# Neural-network predictions

crystal & space group & system & functional & remark & result \\
\hline
NdSI & Pca21 & (102) surface & ML-r2SCAN+rVV10 & 4f levels left out & ionization potential 6.1 eV \\
monoclinic Sn₃SbW₂O₁₂ & P2₁ & - & ML-r2SCAN meta-GGA & without LO-TO splitting & highest zone-center phonon 904 cm-1 \\
tetragonal HgAg₂SiS₄ & I4̄2m & substitutional N impurity at the Si site (N_Si) & ML-r2SCAN with HSE06 band edges & further charges may be stable & transition level above valence band (+1/0) 1.0 eV \\
a-As₅₂Sn₁₇Sr₃₁ & - & - & ML-r2SCAN with HSE06's shift & a learned potential made the glass; this method failed a lab check & predicted Tauc gap 1.3 eV \\